Estimates, from a fitted model

For each compound: ML-estimated band-gap energy [eV]; ML-estimated Debye temperature θ_D [K]; ML-estimated thermal conductivity [W/(m K)]; ML-estimated fusion temperature [kelvins]
EuCu2SnSe3.98Te0.02, 1.55, 200, 1.07, 1097
SrCdSiSe4, 2.91, 210, 0.78, 1259
BaSI2O8, 4.24, 220, 1.17, 888
EuAs4HO12, 3.55, 360, 3.78, 1088
AlZnAsO, 1.97, 360, 4.63, 1662
EuMnPO4, 3.00, 390, 2.39, 1497
Be2BiO3F, 3.75, 410, 2.42, 1376
Li3Y8H3Ru2O16, 2.03, 450, 1.88, 1663
Tl1.6Cs0.4Hg3S4, 2.01, 130, 0.353, 816
PO2, 6.58, 350, 5.0, 613
Ba0.8Y0.2TiO3, 3.36, 460, 2.17, 1864
Sr3P3BrO10, 6.72, 400, 1.49, 1584
orthorhombic ErBiW2O8.55N0.45 (Pnma, No. 62), 3.04, 310, 1.43, 1432
CoP3S6, 1.94, 250, 4.31, 756
In0.999Eu0.001N, 0.79, 390, 94, 1696
BaCdGeSe4, 2.55, 190, 0.80, 1218
Mn2.8In0.2O4, 2.00, 490, 3.52, 1709
NiC0.92Ru0.08O3, 2.92, 570, 6.5, 1362
orthorhombic MnH2Br2O (Pnma, No. 62), 4.43, 200, 1.32, 635
Cs2SnCl2Br4, 3.35, 120, 0.53, 779
KB2BiO5, 3.62, 300, 1.61, 1088
Cs1.96Na0.04Se, 3.13, 120, 0.59, 905
LaSBiO2, 1.38, 260, 1.84, 1515
trigonal TlPt2S2.7Se0.3 (P-3m1, No. 164), 1.18, 160, 2.20, 1124
CdNiO2, 2.20, 400, 8.6, 1726
Cs2Zn3S4, 3.98, 230, 1.09, 1353
KSr2Nb3O10, 3.36, 440, 1.89, 1756
Ba0.05Sr0.95MnS2, 2.37, 280, 1.84, 1690
Rb5Hg2Cl4Br5, 3.49, 110, 0.495, 663
Sr5CaTiSe8, 1.65, 240, 0.83, 1613
HoO2, 5.23, 420, 5.2, 2451
NiO0.92S0.08, 3.05, 560, 13.6, 1990